# Output of a DFT surrogate for real and hypothetical materials

trigonal AlPO$_{4}$ (10$\bar{1}$0)/hexagonal WSe$_{2}$ (0001) heterointerface by ML-r²SCAN+rVV10 with HSE06 band edges → VBO (AlPO$_{4}$ − WSe$_{2}$) -5.59 eV
F-43m GaAs(110) on Pmc21 ScAlN2(010) [wurtzite (10-10)] by ML-r²SCAN+rVV10 with HSE06 band edges → VBO (GaAs − ScAlN$_{2}$) 1.80 eV
Fm-3m RbBr(100) on P63mc AlN(10-10) by ML-r²SCAN+rVV10 with HSE06 band edges → VBO (RbBr − AlN) -1.27 eV
orthorhombic Al$_{2}$TiO$_{5}$ (010)/tetragonal CuInS$_{2}$ (110) heterointerface by ML-r²SCAN+rVV10 with HSE06 band edges → VBO (Al$_{2}$TiO$_{5}$ − CuInS$_{2}$) -2.99 eV
tetragonal ZnGa$_{2}$S$_{4}$ (100)/B1 MgO (100) heterointerface, fit 2 by ML-r²SCAN+rVV10 with HSE06 band edges → VBO (ZnGa$_{2}$S$_{4}$ − MgO) -1.52 eV
orthorhombic InGaN$_{2}$ (100) [wurtzite (11-20)]/cubic Si (111) heterointerface by ML-r²SCAN+rVV10 with HSE06 band edges → VBO (InGaN$_{2}$ − Si) -1.06 eV
tetragonal Na$_{2}$HgO$_{2}$ (001)/cubic Ge (110) heterointerface by ML-r²SCAN+rVV10 with HSE06 band edges → VBO (Na$_{2}$HgO$_{2}$ − Ge) -0.93 eV
antifluorite K$_{2}$S (111)/rhombohedral Al$_{2}$O$_{3}$ (0001) heterointerface, fit 2 by ML-r²SCAN+rVV10 with HSE06 band edges → VBO (K$_{2}$S − Al$_{2}$O$_{3}$) 1.50 eV
rhombohedral Bi$_{2}$GeTe$_{4}$ (0001)/cubic NaCl (110) heterointerface by ML-r²SCAN+rVV10 with HSE06 band edges → VBO (Bi$_{2}$GeTe$_{4}$ − NaCl) 2.58 eV
orthorhombic AlGaN$_{2}$ (100) [wurtzite (11-20)]/tetragonal AgGaS$_{2}$ (110) heterointerface, fit 2 by ML-r²SCAN+rVV10 with HSE06 band edges → VBO (AlGaN$_{2}$ − AgGaS$_{2}$) -0.87 eV
hexagonal CaAgP (10$\bar{1}$0)/cubic Ir (111) heterointerface by ML-r²SCAN+rVV10 with HSE06 band edges → VBO (CaAgP − Ir) 1.14 eV
perovskite KTaO$_{3}$ (110)/monoclinic CaGa$_{4}$O$_{7}$ (110) heterointerface by ML-r²SCAN+rVV10 with HSE06 band edges → VBO (KTaO$_{3}$ − CaGa$_{4}$O$_{7}$) 0.11 eV
cubic BaF$_{2}$ (111)/tetragonal CdZnTe$_{2}$ (100) [zincblende (110)] heterointerface by ML-r²SCAN+rVV10 with HSE06 band edges → VBO (BaF$_{2}$ − CdZnTe$_{2}$) -4.69 eV
monoclinic Nb$_{2}$O$_{5}$ (100)/4H SiC (11$\bar{2}$0) heterointerface by ML-r²SCAN+rVV10 with HSE06 band edges → VBO (Nb$_{2}$O$_{5}$ − SiC) -1.99 eV
Fm-3m NaF(100) on P63/mmc AgCoO2(0001) by ML-r²SCAN+rVV10 with HSE06 band edges → VBO (NaF − AgCoO$_{2}$) -4.54 eV
cubic ZnGa$_{2}$O$_{4}$ (100)/4H SiC (11$\bar{2}$0) heterointerface by ML-r²SCAN+rVV10 with HSE06 band edges → VBO (ZnGa$_{2}$O$_{4}$ − SiC) -2.57 eV